Estimated by a model fitted to DFT

* SnO (space group P4/nmm), interstitial Mo atoms, q = +2, tetragonal: surrogate HSE06 diffusion barrier 0.95 eV
* wurtzite AlN (space group P63mc), Mg on Al's site next to Sn on Al's site: ML-HSE06 neutral binding energy 4.58 eV